Surrogate-model predictions

We ran estimated HSE06 hybrid DFT on the K_i-Zr_Hf associate in baddeleyite-type HfO2 and found that its binding energy (positive if they attract) (between neutral defects) is 0.36 eV.
We ran ML-estimated HSE06 hybrid DFT on interstitial F next to interstitial H in C (space group Fd-3m) and found that its binding energy (positive if they attract) (F_i(-1) + H_i(-1) → F_i–H_i(-2)) is -0.6 eV.